According to ML-r2SCAN+U, HfCr2BiO8 in Cmmm, No. 65 has an electrical resistivity times electron mean free path (ρ·λ) for transport along the best axis of 40.7 ×10⁻¹⁶ Ω m².
At the ML-r2SCAN with HSE06 band edges level, gallium on the gadolinium site in GdGa7O12 in P-1, No. 2 (in the growth that favours it most) (remark: further charges may be stable) shows an E_f(q = 0, EF = E_VBM) of 1.35 eV.
At the ML-DFT-r2SCAN level, ScIr2Cu in Pmmm shows a cohesive energy with SOC of 5.72 eV atom⁻¹.
According to ML-DFT-r2SCAN, Sc3PTe2 in P6/mmm, No. 191 has a F_vib(298 K) of -17 meV/atom.
According to ML-DFT-r2SCAN, In2Ti2Y2Ba in R-3m, No. 166 has a CIELAB lightness L* of 76.3.
According to ML-DFT-r2SCAN, Te2W3O15 in I212121, No. 24 (at 300 K) has a median group velocity of heat-carrying phonons of 2.69 km s⁻¹.
According to ML-DFT-r2SCAN, RuZrLa in Cmcm, No. 63 has a density of 7.40 g/cm3.
According to ML-DFT-r2SCAN, Bi2Au2Rh in C2/m, No. 12 has a largest intraband plasma frequency of 4.88 eV.
At the ML-r2SCAN+rVV10 level, Rh2SbTe2 in P63/mmc, No. 194 shows a ρ0λ product of 18.0 ×10⁻¹⁶ Ω m².
At the ML-DFT-r2SCAN level, CdTa2O6 in P-31m shows a F_vib(200 K) of 52.7 meV/atom.
At the ML-r2SCAN shifted to the HSE06 gap level, Sc2Si2Bi2Te3S7 in P21/c shows an absorption coefficient at 589 nm from direct transitions of 2.1 per μm.
At the ML-DFT-r2SCAN level, YLu3O6 in R-3, No. 148 shows a Poisson ratio of 0.312.